Surrogate-model predictions

Q: What does estimated r2SCAN+rVV10 give for a ScGe (010) (Cmcm)/Ag3AsS3 (11-20) (R3c) stack (remark: this method failed a lab check: work of separation)?
A: The work of separation is 1.32 J/m².

Q: What does estimated r2SCAN+rVV10 give for a Tb (10-10) (P63/mmc)/YNbO4 (010) (C2/c) stack (remark: this method failed a lab check: work of separation)?
A: The work of separation is 1.56 J/m².